Estimates for ideal, clean interfaces

When Pnma AlO2H(100) on Fm-3m LiI(110) is calculated with surrogate r2SCAN+rVV10, the work of interfacial separation is 0.28 J/m². When a zirconium trialuminide (001) [I4/mmm]/iron palladium (001) [P4/mmm] stack is calculated with surrogate r2SCAN+rVV10, the work of interfacial separation is 4.45 J/m². When P63/mmc PdTe(10-10) on Fm-3m CaSe(100) is calculated with surrogate r2SCAN+rVV10 (remark: this method failed a lab check: work of separation), the work of interfacial separation is 0.4 J/m². We ran surrogate r2SCAN+rVV10 on a zirconium monotelluride (10-11) [P-6m2]/germanium dioxide (10-10) [P3_121] stack (remark: this method failed a lab check: work of separation) and found that its work of interfacial separation is 3.34 J/m². When Fd-3m Ca2Ta2O7(100) on Cmce Bi2TeO6(010) is calculated with surrogate r2SCAN+rVV10, the work of interfacial separation is 1.89 J/m². We ran surrogate r2SCAN+rVV10 on a SrGd2O4(100) [Pnma]/RbLuO2(0001) [R-3m] stack and found that its work of interfacial separation is 1.2 J/m². When an aluminum nitride (10-10) [P6_3mc]/indium tantalate (010) [P2/c] stack is calculated with surrogate r2SCAN+rVV10, the work of interfacial separation is 2.16 J/m². When a sodium bismuthate (0001) [R-3]/calcium carbonate (10-14) [R-3c] stack is calculated with surrogate r2SCAN+rVV10, the work of interfacial separation is 0.55 J/m². We ran surrogate r2SCAN+rVV10 on P213 PdGa(100) on R-3m BaTiF6(01-12) (remark: this method failed a lab check: work of separation) and found that its work of interfacial separation is 0.42 J/m². When P-31m Ta2N(10-10) on P4/mmm PdHg(110) is calculated with surrogate r2SCAN+rVV10, the work of interfacial separation is 2.72 J/m². When a LuRh2(110) [Fd-3m]/zinc metatitanate (10-14) [R-3] stack is calculated with surrogate r2SCAN+rVV10 (remark: this method failed a lab check: work of separation), the work of interfacial separation is 2.63 J/m². We ran surrogate r2SCAN+rVV10 on P42/mnm MgF2(100) on Pnma GeSe(100) and found that its work of interfacial separation is 0.23 J/m². When a platinum manganese (001) [P4/mmm]/cuprous chromite (1-102) [R-3m] stack is calculated with surrogate r2SCAN+rVV10 (remark: this method failed a lab check: work of separation), the work of interfacial separation is 1.85 J/m². We ran surrogate r2SCAN+rVV10 on a film of aluminum(001) on strontium molybdate (112) (scheelite type) (remark: this method failed a lab check: a work of adhesion's change between two substrates) and found that its work of separation (WoS) is 0.74 J/m². When an IrGe4(10-10) [P3_121]/zinc sulfide (10-10) [P6_3mc] stack is calculated with surrogate r2SCAN+rVV10 (remark: this method failed a lab check: work of separation), the work of interfacial separation is 0.92 J/m². When a nickel antimonide (0001) [P6_3/mmc]/indium monoselenide (0001) [P6_3/mmc] stack is calculated with surrogate r2SCAN+rVV10 (remark: this method failed a lab check: work of separation), the work of interfacial separation is 1.56 J/m².